Estimated by a model fitted to DFT

surrogate HSE06 run on orthorhombic Si2N2O, nearest-neighbor pair of Y on the Si site and C on the Si site finished: binding energy (positive if they attract) (C_Si(0) + Y_Si(0) → C_Si–Y_Si(0)) = 1.27 eV
estimated HSE06 run on Hf0.5Zr0.5O2 in hafnia's polar orthorhombic form, with Hf and Zr in alternate (001) planes, Y-on-Zr substitution adjacent to a single K atom replacing Zr finished: equilibrium binding energy at the host's own trapped hole's level = 0.08 eV